Rough figures, taken from calculations and perturbed at random.

Our approximate r2SCAN+rVV10 with HSE06 band edges estimate of the ΔE$_{v}$ (film relative to the substrate) for MnSe(100) [Fm$\bar{3}$m]/Na$_{3}$PaF$_{8}$(001) [I4/mmm] is 4.9 eV.
For CdSe(11$\bar{2}$0) [P6$_{3}$mc]/BeS(110) [F$\bar{4}$3m], the ΔE$_{v}$ (film relative to the substrate) at the approximate r2SCAN+rVV10 with HSE06 band edges level of theory is about 1.42 eV.
Within approximate r2SCAN+rVV10 with HSE06 band edges, the ΔE$_{v}$ (film relative to the substrate) for P63/mmc MoSe2(0001) on R-3m BaSiF6(11-20) comes to about 5.0 eV.
Method: approximate r2SCAN+rVV10 with HSE06 band edges; property: ΔE$_{v}$ (film relative to the substrate); structure: HfO$_{2}$(001) [P4$_{2}$/nmc]/RuS$_{2}$(100) [Pa$\bar{3}$]; value: -3.0 eV.
Approximate r2SCAN+rVV10 with HSE06 band edges ΔE$_{v}$ (film relative to the substrate) for RbLuSe$_{2}$(11$\bar{2}$0) [R$\bar{3}$m]/TeO$_{2}$(100) [P4$_{1}$2$_{1}$2]: about 1.87 eV.
The approximate r2SCAN+rVV10 with HSE06 band edges prediction for the ΔE$_{v}$ (film relative to the substrate) of Ho$_{2}$O$_{3}$(110) [Ia$\bar{3}$]/Gd$_{2}$O$_{3}$(110) [Ia$\bar{3}$] (remark: 4f levels left out) is -0.38 eV.
The approximate r2SCAN+rVV10 with HSE06 band edges number for the ΔE$_{v}$ (film relative to the substrate) of KAs(001) [P2$_{1}$2$_{1}$2$_{1}$]/MgSb$_{2}$O$_{6}$(100) [P4$_{2}$/mnm] is about 3.78 eV.
Note on SrS(100) [Fm$\bar{3}$m]/Ba$_{3}$MgNb$_{2}$O$_{9}$(01$\bar{1}$1) [P$\bar{3}$m1]: ΔE$_{v}$ (film relative to the substrate) with approximate r2SCAN+rVV10 with HSE06 band edges is 2.5 eV.
Evaluating the ΔE$_{v}$ (film relative to the substrate) for HfO$_{2}$(001) [P4$_{2}$/nmc]/BaSrTi$_{2}$O$_{6}$(110) [I4mm] [perovskite (100)] with approximate r2SCAN+rVV10 with HSE06 band edges gives about -0.35 eV.
For the ΔE$_{v}$ (film relative to the substrate) of 4H SiC(11-20) on Fdd2 PdF4(100), approximate r2SCAN+rVV10 with HSE06 band edges yields about 0.7 eV.
Next is HfS$_{2}$(0001) [P$\bar{3}$m1]/RbAlF$_{4}$(100) [P4/mbm], where approximate r2SCAN+rVV10 with HSE06 band edges puts the ΔE$_{v}$ (film relative to the substrate) at about 3.3 eV.
System: ZnTe(100) [F$\bar{4}$3m]/SrS(100) [Fm$\bar{3}$m]; functional: approximate r2SCAN+rVV10 with HSE06 band edges; ΔE$_{v}$ (film relative to the substrate): 2.19 eV.
The predicted ΔE$_{v}$ (film relative to the substrate) for BP(110) [F$\bar{4}$3m]/LaRhO$_{3}$(100) [Pnma], using approximate r2SCAN+rVV10 with HSE06 band edges, is 1.1 eV.
This section concerns Cmcm BaZnOS(010) on P-4m2 Si3Ge(110) [diamond structure (100)], whose ΔE$_{v}$ (film relative to the substrate) in approximate r2SCAN+rVV10 with HSE06 band edges is -2.2 eV.
Using approximate r2SCAN+rVV10 with HSE06 band edges, we find that the ΔE$_{v}$ (film relative to the substrate) for SiO$_{2}$(101) [P4$_{1}$2$_{1}$2]/BN(0001) [P6$_{3}$/mmc] is about -3.34 eV.
If you need the ΔE$_{v}$ (film relative to the substrate) for BaMg$_{2}$As$_{2}$(0001) [P$\bar{3}$m1]/MgSiAs$_{2}$(100) [I$\bar{4}$2d], approximate r2SCAN+rVV10 with HSE06 band edges gives -0.12 eV.
Note that the approximate r2SCAN+rVV10 with HSE06 band edges ΔE$_{v}$ (film relative to the substrate) for InSiTe$_{3}$(0001) [P$\bar{3}$1m]/Sr$_{2}$PdO$_{3}$(001) [Immm] is about -0.10 eV.
